Estimated by a model fitted to DFT

monoclinic hafnium dioxide (P21/c, no. 14), Ru diffusing interstitially, net charge 0
functional: estimated DFT-r2SCAN
migration barrier: 2.6 eV

ZrO2 (P21/c), Fe migration by the interstitial mechanism, monoclinic, charge +2
functional: ML-estimated DFT-HSE06
migration barrier: 3.03 eV

diamond cubic Si (Fd-3m), N on Si's site next to vanadium (V, which isn't a vacancy) on Si's site
functional: ML-DFT-HSE06
binding energy E_b for E_F = E_v + E_g/2 (> 0 is attractive): 1.76 eV

θ-aluminium oxide (C2/m, no. 12), Mn diffusing interstitially, triply positive
functional: ML-predicted DFT-r2SCAN
migration barrier: 0.9 eV